Estimates, from a fitted model

# ML-estimated total thermal conductivity [W/m·K]
BeBiNa: 7.0
AlPdSbTb2Zr: 7.2
La0.4Ce0.6N0.94: 5.3
Zr0.5Ti0.5CoSb: 12
half-Heusler CoGeNb: 9
defect chalcopyrite Al2HgTe4: 1.2
Ta0.56V0.44S2: 5.3
Ca1.008Mg0.984Fe0.005Mn0.003C2O5.97Se0.03: 5.5
AgS2Tm: 1.1
Cd0.94Zn0.06Te: 3.1
F-43m Zr0.79Ti0.21CoSb: 12
CdTe0.02Se0.98: 5.0
Mg2Ge0.25Si0.75: 4.0
P63/m As7Mn12Y2: 3.2
Ge2Ni2O7: 8
Ba2Se5Si: 0.9
OPrS2Sb: 1.7
P2/m SnIr2O5: 12
LaNiSO: 2.9
TlTe0.9S0.1: 0.33
CdCoAsHO5: 2.5
AlEuS2: 2.4
Na0.25Ag0.75Br: 0.42
BaEr2PtS6: 1.4